# Values estimated by a neural network for real and hypothetical materials (not calculations)

According to ML-r2SCAN+U, Ca3Cl2O4Zn2 (No. 139) has an estimated energy gap of 2.25 eV.
According to ML-r²SCAN, Mo2NbW (No. 71) has an estimated energy gap of 0.00 eV.
At the ML-HSE06 + spin-orbit coupling level, the InxGa1−xAs (x = 0.875)/In0.125Ga0.875As0.3125Sb0.6875 interface, (001) orientation, at the in-plane lattice constant of GaSb (remark: this method failed a lab check) shows a conduction band offset (In0.125Ga0.875As0.3125Sb0.6875 relative to In0.875Ga0.125As) of 0.51 eV.
At the ML-r2SCAN+rVV10 level, PbF2(111) with an Ag(001) overlayer (remark: this method failed a lab check) shows an interface separation energy of 0.57 J m⁻².
At the ML-r2SCAN+rVV10 with HSE06 band edges level, Pm-3m YPt3(110) on Cmcm CaIrO3(110) (remark: this method failed a lab check) shows an Ec − EF at the interface of 1.22 eV.
At the ML-r2SCAN+rVV10 level, chalcopyrite As2BeGe (T/K = 300) shows a lattice thermal conductivity without isotope scattering of 55 W/(m·K).
At the ML-PBEsol level, C3SnSr2 (No. 12) shows a bulk modulus of 54 GPa.
At the ML-r²SCAN level, AlAs2LiSe2Sr3 (No. 10) shows an estimated energy gap of 1.37 eV.
At the ML-r²SCAN level, YZnSbO (P4/nmm) shows an εs of 27.2.
At the ML-r2SCAN+rVV10 with HSE06 band edges level, Fm-3m Rh(100) on Cm AlGa3N4(010) [wurtzite (11-20)] (remark: this method failed a lab check) shows an Ec − EF at the interface of 1.77 eV.
At the ML-r²SCAN level, YOF (yttrium oxyfluoride) (No. 3) shows a bulk modulus of 131 GPa.
According to ML-r2SCAN+rVV10 with HSE06 band edges, Ag2ZnSnS4(001)/AlSb(100) has a valence band offset (Ag2ZnSnS4 relative to AlSb) of -1.16 eV.
According to ML-r²SCAN, the (111) surface of Li6Ca6La3Ta5O26 (P21/c) (from the bulk band edges) has an ionization potential (IP) of 5.67 eV.
According to ML-r2SCAN+rVV10, amorphous In22.2Hf10.6Ta3.6O63.6 (remark: a learned potential made the glass) has a ρ of 7.81 g/cc.
At the ML-r2SCAN+U level, CdBi2O4 (I41/a) shows a modulus of rigidity (G) of 19.0 GPa.
At the ML-r2SCAN+rVV10 level, amorphous Ca33.3Te11.1O55.6 (remark: a learned potential made the glass) shows a Young modulus of 63 GPa.
According to ML-r2SCAN, quasi-harmonic to first order, C3LaNiY3 (No. 102) has a r²SCAN orientation-averaged coefficient of linear thermal expansion at 300 K of 7.1 10⁻⁶/K.
At the ML-r2SCAN+rVV10 level, the SnBr2 bilayer (remark: this method failed a lab check) shows a separation energy per unit area of 0.208 J m⁻².
At the ML-r2SCAN on a learned potential's paths level, S vacancy (Vac_S) diffusion in AlFeLa3S7 (No. 173) (ion charge: -2, path: the easiest) shows a diffusion energy barrier of 0.91 eV.
According to ML-HSE06, Mg6Al8SiGe7S2 (Amm2) has an estimated energy gap of 0.03 eV.
At the ML-DD-RSH-CAM level, a F_O center in La2O9Te3 (No. 7) (remark: further charges may be stable) shows a transition level ε(+/0) measured from the VBM of 3.49 eV.
According to ML-r2SCAN with HSE06's shift, amorphous Mo53Al47 oxynitride with 24% N (remark: a learned potential made the glass; this method failed a lab check) has an estimated Tauc bandgap Eg of 3.42 eV.
At the ML-r²SCAN level, the (10-10) surface plane of Au2Bi3Na3Ni (No. 189) shows a work function of 3.28 eV.
According to ML-r2SCAN+rVV10, Sr2MnTeSe2 (Pnma) (at 300 K) has a lattice thermal conductivity without isotope scattering of 1.63 W/(m·K).